Surrogate-model predictions

| crystal | functional | remark | work of separation W_sep [J/m²] |
|---|---|---|---|
| KI(100) (Fm-3m)/BaGeF6(01-12) (R-3m) | estimated r2SCAN+rVV10 | - | 0.33 |
| LaN(100) (Fm-3m)/LiBr(100) (Fm-3m) | estimated r2SCAN+rVV10 | - | 0.68 |
| ZrO2(111) (Fm-3m)/B6P(01-12) (R-3m) | estimated r2SCAN+rVV10 | - | 1.94 |
| Rh(111) (Fm-3m)/Pd3Sn(111) (Pm-3m) | estimated r2SCAN+rVV10 | - | 3.62 |
| Ir(111) on MgF2(100) (rutile structure) | estimated r2SCAN+rVV10 | this method failed a lab check: a work of adhesion's change between two substrates | 0.44 |
| Zr(0001) on ScN(001) | estimated r2SCAN+rVV10 | this method failed its lab check | 2.27 |
| KHoS2(10-14) (R-3m)/K2S3(110) (Cmc2_1) | estimated r2SCAN+rVV10 | - | 0.39 |
| TiSi(001) (Pnma)/Pd4S(100) (P-42_1c) | estimated r2SCAN+rVV10 | - | 3.97 |